Formula; Method; Work of adhesion W_adh for rigid separation [J/m²]
graphite–BiOBr monolayer interface; ML-r²SCAN+rVV10; 0.3
monolayer SnS2 on Bi(0001); ML-r²SCAN+rVV10; 0.3
monolayer PdSe2 on Os(0001); ML-r²SCAN+rVV10; 3.6
Ir (111)–BiOI monolayer interface; ML-r²SCAN+rVV10; 0.6
In (101)–α-In2Se3 monolayer (octahedral In down) interface; ML-r²SCAN+rVV10; 0.5
Tl (10-10)–MoSSe monolayer (S side down) interface; ML-r²SCAN+rVV10; 0.5
monolayer PtSe2 on MoSi2(110); ML-r²SCAN+rVV10; 1.1
monolayer MoSSe (Se side down) on PtTe; ML-r²SCAN+rVV10; 0.3
Al (111)–SnO monolayer interface; ML-r²SCAN+rVV10; 0.5
monolayer PbI2 on PtTe2; ML-r²SCAN+rVV10; 0.2
Ga (010)–MoTe2 monolayer interface; ML-r²SCAN+rVV10; 0.6
monolayer BiOBr on Ta(111); ML-r²SCAN+rVV10; 0.8
Sb (01-12)–PtTe2 monolayer interface; ML-r²SCAN+rVV10; 0.4
monolayer α-In2Se3 (tetrahedral In down) on Ga(010); ML-r²SCAN+rVV10; 0.5
Co (0001)–arsenene monolayer interface; ML-r²SCAN+rVV10; 1.5
monolayer SnSe on Sb(01-12); ML-r²SCAN+rVV10; 0.5